These calculated values have been blurred a little, so none is exact.

Note that the approximate r2SCAN+rVV10 with HSE06 band edges valence band offset of the bottom layer with respect to the top layer for HfS2 on WSi2N4 (remark: this method failed a lab check: barrier for holes) is about 1.53 eV.
Turning to F on O's site next to Hf on In's site in bixbyite In2O3 (Ia-3), the approximate HSE association energy for neutral pair from neutral constituents (positive if bound) amounts to about -0.74 eV.
Going by approximate HSE, the 3D migration barrier for potassium interstitial migration in cuprite Cu2O (Pn-3m, #224, 1+ charge state) should be about 0.18 eV.
When the (Cl(S) + v(S)) complex in 2H-WS2 (P6_3/mmc, #194) is treated with approximate HSE, the association energy for Fermi level at the conduction band minimum (positive if bound) is 0.8 eV.
Applied to Cu on H-terminated diamond(111) (remark: this method failed its lab check), approximate r2SCAN with HSE06 band edges gives the Schottky barrier height for electrons as about 4.3 eV.
We consider substitutional Sb on Ge site 4 of plane 2, with 3 Ge and 1 Si nearest neighbors, in sample 1 of an amorphous Ti0.33(Si,Ge)0.67 contact to Si0.5Ge0.5, for which the approximate HSE06 with spin–orbit coupling change in n-type Schottky barrier height is -0.64 eV.
The approximate HSE result for the band offset shift (GaAs − Ge) of the GaAs/Ge(110) heterojunction with C replacing an interfacial Ge atom (1.46 × 10¹⁴ atoms per square centimeter) is 0.0 eV.
As for the (As(Si) + B(Ge)) complex in zincblende Si0.5Ge0.5 (chemically ordered alloy), the association energy for Fermi level at the conduction band minimum (positive if bound) with approximate HSE comes out at 0.43 eV.
For the 3D migration barrier for molybdenum interstitial migration in GaAs (2+ charge state, unpaired electrons: 2) (remark: If the spin changes on the way, to 4 unpaired electrons, the barrier in r2SCAN could be as low as 1.17 eV; If the spin changes on the way, to 4 unpaired electrons, the barrier in HSE06 could be as low as 1.20 eV), the approximate r²SCAN value is about 1.4 eV.
In the case of 1L α-In2Se3 (tetrahedral indium down) contacted by AuIn2(111), the rigid work of separation from approximate r2SCAN+rVV10 is 0.7 J/m^2.
